Estimates for ideal, clean interfaces

- ZrGe(001) on a Sb2Te(0001) substrate: ML-estimated r2SCAN+rVV10 separation work 0.9 J m⁻²
- Pm-3m ScF3(110) on P21/c Ba3As14(010): ML-estimated r2SCAN+rVV10 separation work 0.7 J m⁻²
- YN(100) on a Ca3Ti2O7(100) substrate: ML-estimated r2SCAN+rVV10 separation work 0.9 J m⁻²
- LaSeF(0001) on a Cu3AsS4(010) substrate: ML-estimated r2SCAN+rVV10 separation work 0.4 J m⁻²
- YPt3(100) on a BaTe3(001) substrate: ML-estimated r2SCAN+rVV10 (remark: this method failed a lab check: work of separation) separation work 2.3 J m⁻²
- TiAl(101)/MoB2(01−12) (rhombohedral MoB2 type) interface: ML-estimated r2SCAN+rVV10 (remark: this method has passed no lab check, and failed one on pairs that react) ideal work of separation (W_sep) 3.9 J m⁻²
- Pt(100) on a SrAu2O4(100) substrate: ML-estimated r2SCAN+rVV10 (remark: this method failed a lab check: work of separation) separation work 2.5 J m⁻²
- TaN(10-10) [P-62m] on a Zr3AlN(001) substrate: ML-estimated r2SCAN+rVV10 separation work 4 J m⁻²